Machine-learning estimates, not calculations

Calculations on As on P's site next to Nb on Ga's site in zinc-blende GaP (space group F-43m) with ML-HSE06 yield a pair binding energy for (As_P–Nb_Ga)⁰ from As_P⁰ + Nb_Ga⁰ (positive means attraction) of 0.24 eV. With surrogate HSE06, we obtain for the selenium–vacancy pair (Se_C–Va_C) in C (space group Fd3̄m) a pair binding energy for neutral pair from neutral constituents (positive means attraction) of 10.34 eV. With estimated HSE06, we obtain for Hfᵢ migration in zincblende GaAs (space group F4̄3m) (neutral) a migration barrier of 1.82 eV. Calculations on the yttrium-vacancy pair (Y_Zr–Va_Hf) in ordered Hf₀.₅Zr₀.₅O₂ (space group Pc) (atomically ordered alloy) with ML-estimated HSE06 yield a pair binding energy for Fermi level at the host's own trapped hole's level (positive means attraction) of 1.23 eV. With ML-estimated HSE06, we obtain for the gallium-nitrogen pair (Ga_La–N_O) in A-type La₂O₃ a pair binding energy for (Ga_La–N_O)¹⁻ from Ga_La⁰ + N_O¹⁻ (positive means attraction) of 0.4 eV. With ML-HSE06, we obtain for the fluorine-nickel pair (Fᵢ–Niᵢ) in 4H-SiC a pair binding energy for (Fᵢ–Niᵢ)⁰ from Fᵢ¹⁻ + Niᵢ¹⁺ (positive means attraction) of 1.03 eV. Calculations on the beryllium-lanthanum pair (Be_Hf–La_Hf) in monoclinic HfO₂ with ML-HSE06 (remark: shallow levels aren't counted) yield a transition level ε(2+/1+) measured from the VBM of 0.16 eV. With ML-HSE06, we obtain for the potassium-phosphorus pair (K_Al–P_Al) in sapphire (Al₂O₃) a pair binding energy for neutral pair from neutral constituents (positive means attraction) of 8.64 eV. Calculations on the magnesium-titanium pair (Mg_Sc–Ti_Sc) in cubic Sc₂O₃ (space group Ia3̄) with surrogate HSE06 yield a pair binding energy for (Mg_Sc–Ti_Sc)¹⁻ from Mg_Sc¹⁻ + Ti_Sc⁰ (positive means attraction) of 0.06 eV. With ML-r2SCAN, we obtain for Seᵢ migration in diamond-cubic Si (space group Fd3̄m) (neutral) a migration barrier of 1.36 eV. With estimated r2SCAN, we obtain for Mnᵢ migration in rutile SnO₂ (space group P4₂/mnm) (neutral) a migration barrier of 0.3 eV. Calculations on the arsenic-sulfur pair (As_N–S_N) in w-AlN with estimated HSE06 yield a pair binding energy for (As_N–S_N)³⁺ from As_N²⁺ + S_N¹⁺ (positive means attraction) of -0.57 eV. With ML-estimated HSE06, we obtain for the beryllium-gallium pair (Be_Ge–Ga_Ge) in Ge-I (remark: shallow levels aren't counted) a transition level ε(2-/3-) measured from the VBM of 0.4 eV. Calculations on the sodium-lithium pair (Na_Si–Liᵢ) in Si₂N₂O (space group Cmc2₁) with ML-predicted HSE06 (remark: shallow levels aren't counted) yield a transition level ε(1-/2-) measured from the VBM of 2.45 eV. Calculations on Ga on Mo's site next to interstitial F in 2H-MoS2 (space group P63/mmc) with estimated HSE06 yield a pair binding energy for neutral pair from neutral constituents (positive means attraction) of 0.38 eV. With estimated HSE06, we obtain for the barium-iron pair (Ba_Hf–Feᵢ) in hafnon (HfSiO₄) a pair binding energy for (Ba_Hf–Feᵢ)⁴⁻ from Ba_Hf²⁻ + Feᵢ²⁻ (positive means attraction) of -0.8 eV. With ML-predicted HSE06, we obtain for the boron-oxygen pair (B_In–O_P) in zincblende InP a pair binding energy for (B_In–O_P)⁰ from B_In⁰ + O_P⁰ (positive means attraction) of 0.36 eV. Calculations on C migration by the interstitial mechanism in ZnTe (space group F-43m) (zinc-blende, charge 0) with ML-r2SCAN yield a migration barrier of 0.56 eV. Calculations on Na on Ca's site next to interstitial Co in CaF2 (space group Fm-3m) with ML-estimated HSE06 yield a pair binding energy for (Na_Ca–Coᵢ)¹⁻ from Na_Ca¹⁻ + Coᵢ⁰ (positive means attraction) of 0.24 eV. With ML-predicted HSE06, we obtain for the aluminum-lanthanum pair (Al_B–La_B) in h-BN (space group P6₃/mmc) a pair binding energy for Fermi energy at mid-gap (positive means attraction) of 0.44 eV. With ML-HSE06, we obtain for the sulfur-chlorine pair (S_O–Clᵢ) in tetragonal GeO₂ (remark: shallow levels aren't counted) a transition level ε(1+/1-) measured from the VBM of 3.07 eV. With ML-predicted r2SCAN, we obtain for Ti migration by the interstitial mechanism in InGaZnO4 (space group P2/m) (ordered crystalline, charge +2) a migration barrier of 1.19 eV. With surrogate HSE06, we obtain for Ta on Ga's site next to interstitial Ga in beta-Ga2O3 (space group C2/m) a pair binding energy for neutral pair from neutral constituents (positive means attraction) of 0.69 eV. With estimated HSE06, we obtain for Zn on Ga's site next to interstitial Li in zinc-blende GaSb (space group F-43m) a pair binding energy for neutral pair from neutral constituents (positive means attraction) of 1.08 eV.